Estimated by a model fitted to DFT

crystal & method & remark & interfacial work of separation [J m⁻²] \\
\hline
film of SrAu₂O₄(112) (I4₁/a) on BaMg₂P₂(101̄1) (P3̄m1) & estimated r2SCAN+rVV10 & - & 2.44 \\
Pm-3m ZrRh3(100) on Ibam SiSe2(010) & estimated r2SCAN+rVV10 & this method failed a lab check: work of separation & 2.52 \\